Please note that all values here are machine-learned estimates of the indicated method's results, not actual calculations or measurements. Some random noise has been added.

In this work, the best-site segregation energy (interface minus semiconductor interior) for an extra F atom between lattice sites where Ni₃Ge meets Si(110) (remark: an idealized interface) at the surrogate r2SCAN level is -0.8 eV.
The predicted segregation energy (final minus initial energy as the dopant leaves the semiconductor interior for the best interface site) for an extra Ti atom between lattice sites at the interface of Si(110) with an overlayer of Nb₃Pt (remark: an idealized interface), using surrogate r2SCAN, is about -2.11 eV.
The surrogate r2SCAN data give the relaxed separation work for a layer of Cu(001) on a substrate of CrB-structured TaB(111) with C impurities at 1.3e15 cm⁻² sandwiched between them (remark: not checked against measurements) as 1.9 J m-2.
At the surrogate r2SCAN level, the energy of segregation (dopant at the optimal interface site minus dopant in the semiconductor) for an interstitial Nb atom at the Ge(100) face beneath a layer of Ti₅Si₃ (remark: an idealized interface) is -2.70 eV.
Note that the surrogate HSE06 binding energy (cost of moving the two defects far apart, all species neutral) for an extra B atom on the monolayer and a single Ti adatom side by side in ML MoSe₂ is about 2.6 eV.
Evaluating the relaxed work of separation for the Pb(001)/anti-rutile-structured Ti₂N(111) interface after the addition of 8.3e14 B atoms per square centimetre (remark: not checked against measurements) with surrogate r2SCAN gives 1.20 J m-2.
Question: For Ir(111) on rutile-structured RuO₂(101) with H at 11.3 atoms per nm² trapped beneath the film (remark: not checked against measurements), what is the work of adhesion (energy per area to part the interface into relaxed surfaces, leaving the impurity where the energy is lower) in surrogate r2SCAN? Answer: 1.2 J m-2.
Note that the surrogate r2SCAN+rVV10 relaxed separation work for Bi(0001) in contact with ruthenium diboride-structured RuB₂(110) across an interface containing Cr at 9.9 atoms per nm² (remark: this method has passed no lab check, and failed one on pairs that react) is 2.42 J m-2.
Within the surrogate HSE06 approximation, the pair binding energy (neutral defects, positive if bound) for P on As's site next to Ti on Al's site in zinc-blende AlAs (F-43m) takes the value about 0.9 eV.
The surrogate r2SCAN+rVV10 functional places the relaxed work of adhesion for the Co(0001)/SrO-terminated cubic perovskite-structured SrTiO₃(001) stack with Cl at a dose of 4.0e14 cm^-2 between the layers (remark: this method failed a lab check: a work of adhesion's change between two substrates) at 0.5 J m-2.
With exchange and correlation described by surrogate r2SCAN, the segregation energy (final minus initial energy as the dopant leaves the semiconductor interior for the best interface site) for substitutional S at the Si(100) face beneath a layer of Y₅Ge₃ (Mn5Si3 type) (remark: an idealized interface) is -2.9 eV.
Surrogate HSE06 | a Si-site vacancy adjacent to Si-site Ni in zinc blende SiGe (an ordered alloy) | binding energy (positive if they attract) (between neutral defects) | 0.5 eV
The table lists the surrogate HSE06 interstitial binding energy (relative to the existing neutral cluster and a distant neutral interstitial, positive if bound) for a complex of one vacancy and four N on adjoining lattice sites in Si-I after capturing the Zr interstitial as 1.2 eV.
The surrogate r2SCAN functional places the bulk-to-interface segregation energy for the Fe_i defect at the boundary between Si(110) and a film of Ir₂Si (remark: an idealized interface) at -1.53 eV.
This section concerns the Zn-on-Ge substitution at the interface between CoSi and Ge(100) (remark: an idealized interface), whose interfacial segregation energy in surrogate r2SCAN is -1.05 eV.
Modelling interstitial Ru at the junction of a-Ta₀.₉Nb₀.₁O₂.₅ and Si(100) (remark: an idealized interface; a learned potential made the glass) with surrogate r2SCAN, one finds that the interface segregation energy (lowest-energy interface site minus semiconductor bulk site) is 1.5 eV.
Surrogate r2SCAN interfacial segregation energy (energy at the preferred interface site, taking the semiconductor interior as zero) for In at a site normally held by Si at the interface of Gd on Si(100) (remark: an idealized interface): about -1.1 eV.
